Machine-learning estimates, not calculations

Calculations on the La_Hf-Ni_i complex in monoclinic HfO2 (P21/c) with estimated HSE06 (remark: shallow levels aren't counted) yield a transition level for 0/-1 relative to the VBM of 3.5 eV. Calculations on a complex of Na on the Si sublattice and one Al atom in place of a host Si atom at nearest-neighbour separation in sinoite (Si2N2O) with estimated HSE06 (remark: shallow levels aren't counted) yield a location of ε(+1/0) above the valence band edge of 0.64 eV. Calculations on Cu on Ga moving with a neighbouring V_Ga in the -4 charge state in Ga2O3 (C2/m) (β-phase) with surrogate r2SCAN yield a migration barrier of 1.81 eV. Calculations on Al on the Ga site next to S on the As site in zinc-blende GaAs with ML-predicted HSE06 yield a binding energy for E_F pinned at mid-gap of 0.07 eV.